## ScSe on ZnTe(110)
ML-DFT (r2SCAN) results
interfacial energy γ: -0.08 J/m2

## LaNb3O9 in Cmcm
ML-DFT (r2SCAN) results
high-frequency dielectric constant: 5.52

## NdZnGaO4 in R3m
ML-HSE06, on the structure from r²SCANh results
ion-clamped dielectric constant from the HSE06 hybrid functional: 3.74

## Sc4In2O9 in P-3c1, scandium-site zirconium
ML-hybrid DFT (HSE06) results
remark: further charges may be stable
charge-state transition level (0/-) referenced to the VBM: 5.05 eV